Q: What does ML-HSE06 + SOC give for the InP/Ga0.875Al0.125As heterojunction, strained to GaAs0.4375Sb0.5625 (110) (remark: this method failed a lab check)?
A: The conduction band offset ΔEc (positive if lower in InP) is -0.21 eV.

Task: estimate the ML-HSE06 + SOC result for the GaAs/Ga0.6875In0.3125As heterojunction, strained to InP (001) (remark: this method failed a lab check).
Answer: conduction band offset ΔEc (positive if lower in GaAs) -0.19 eV